Surrogate-model predictions

{"compound": "monoclinic ZrO2", "space_group": "P21/c", "system": "first-neighbour pair formed by Sn at a site normally held by Zr and a single Cl atom replacing O", "method": "ML-predicted HSE06", "defect-pair binding energy for Cl_O(+3) + Sn_Zr(+1) → Cl_O–Sn_Zr(+4) [eV]": -0.03}
{"compound": "alpha-quartz SiO2", "space_group": "P3221", "system": "1NN complex of interstitial H with substitutional Se on the O site", "method": "ML-predicted HSE06", "binding energy (Fermi level at mid-gap) [eV]": 0.43}
{"compound": "4H-SiC", "system": "O replacing a C atom beside substitutional F on the C sublattice", "method": "estimated HSE06", "charge-neutral pair binding energy [eV]": 1.57}
{"compound": "monoclinic HfO2", "space_group": "P21/c", "system": "Co interstitial and Si occupying one Hf site side by side", "method": "surrogate HSE06", "binding energy (positive if they attract) (between neutral defects) [eV]": 1.24}
{"compound": "β-Si3N4", "system": "substitutional P on the N site directly beside the Ta-on-Si substitution", "method": "ML-predicted HSE06", "binding energy (attraction positive) for P_N(0) + Ta_Si(+1) → P_N–Ta_Si(+1) [eV]": 0.18}
{"compound": "InGaZnO4", "space_group": "P2/m", "system": "substitutional niobium on the zinc sublattice paired with a Sc_Ga substitution, an ordered alloy", "method": "surrogate HSE06", "association energy for Nb_Zn(+1) + Sc_Ga(0) → Nb_Zn–Sc_Ga(+1) [eV]": 0.15}
{"compound": "diamond cubic Si", "space_group": "Fd-3m", "system": "interstitial Cu next to interstitial vanadium (V, which isn't a vacancy)", "method": "estimated HSE06", "binding energy Eb (Cu_i⁺¹ + vanadium_i⁰ ⇌ (Cu_i-vanadium_i)⁺¹, isolated defects minus complex) [eV]": 0.59}
{"compound": "monoclinic Ga2O3", "system": "Cu_Ga-Si_Ga complex", "method": "ML-HSE06", "stabilization energy of the pair in Cu_Ga(0) + Si_Ga(+1) → Cu_Ga–Si_Ga(+1) [eV]": 0.26}
{"compound": "diamond-cubic Ge", "space_group": "Fd-3m", "system": "one F atom in an interstitial position as a nearest neighbour of a single Li interstitial", "method": "ML-estimated HSE06", "energy gain upon F_i(-1) + Li_i(+1) → F_i–Li_i(0) [eV]": 0.55}
{"compound": "wurtzite GaN", "system": "one P atom in place of a host Ga atom immediately neighbouring one Li atom in place of a host Ga atom", "method": "ML-predicted HSE06", "binding energy with pair and constituents neutral [eV]": 6.39}